# Values estimated by a neural network for known or invented materials (not simulated directly)

GaSiSe in R-3m was studied in ML-DD-r2SCANH with spin-orbit coupling, where its predicted band gap E_g equals 1.80 eV.

the monolayer GaSe/NiTe2 interface was studied in ML-r2SCAN+rVV10 with HSE06 band edges (remark: this method failed a lab check), where its electron Schottky barrier equals 1.18 eV.

a BaPdS2 (110) (Cmcm)/TlInS2 (0001) (P6_3/mmc) junction was studied in ML-r2SCAN+rVV10 with HSE06 band edges, where its band offset VBM(BaPdS2) − VBM(TlInS2) equals -0.42 eV.

A substitutional Pb impurity at the Bi site (PbBi) in Bi2Te2Se in R-3m (at the allowed chemical potentials that minimize its formation energy) was studied in ML-r2SCAN+rVV10 with HSE06 band edges (remark: further charges may be stable), where its defect formation energy at mid-gap equals 0.19 eV.

Within ML-r2SCAN with HSE06 band edges, Mo2N on AlGaN2(000-1) (remark: this method failed a lab check) is found to have an electron Schottky barrier of 2.35 eV.

SeSbTe in Cmcm was studied in ML-HSE06 with spin-orbit coupling, where its predicted band gap E_g equals 0.00 eV.

A substitutional C impurity at the O site (CO) in Sr4Hf3SnO12 in P-1 was studied in ML-r2SCAN with HSE06 band edges (remark: further charges may be stable), where its acceptor ionization energy (0/−1) equals 3.31 eV.

ZrTa2N4 in Cmcm was studied in ML-r²SCAN, where its predicted band gap E_g equals 0.00 eV.

Within ML-r2SCAN+rVV10 with HSE06 band edges, Fm-3m NaF(100) on C2/m HgCdO2(11-1) is found to have a band offset VBM(NaF) − VBM(HgCdO2) of -3.03 eV.

Within ML-r²SCAN, Hf2BiTe2 in C2/m is found to have a formation enthalpy of -0.66 eV/atom.

MgAu in contact with AlGaAs2 (001) was studied in ML-r²SCAN, where its interface energy per unit area equals 0.68 J m⁻².

a MgBr2 (0001) (P-3m1)/InPS4 (100) (I-4) junction was studied in ML-r2SCAN+rVV10 with HSE06 band edges, where its band offset VBM(MgBr2) − VBM(InPS4) equals -0.53 eV.

amorphous Sn53S35Zn12 was studied in ML-r2SCAN+rVV10 (remark: a learned potential made the glass), where its Young's modulus (Y) equals 40.6 GPa.

Within ML-r2SCAN+rVV10 with HSE06 band edges, an Al (001)/ZrO2 (210) (polar orthorhombic hafnia type) stack is found to have an electron Schottky barrier of 1.34 eV.

an InAlAs (75% In)/AlSb heterostructure, coherently strained to (001)-oriented In0.5Al0.5As was studied in ML-HSE06 + SOC (remark: this method failed a lab check), where its band offset CBM(AlSb) − CBM(In0.75Al0.25As) equals 0.70 eV.

Within ML-r2SCAN+rVV10, monolayer MoSe2 on Ni(100) is found to have an unrelaxed work of separation W_sep of 1.44 J m⁻².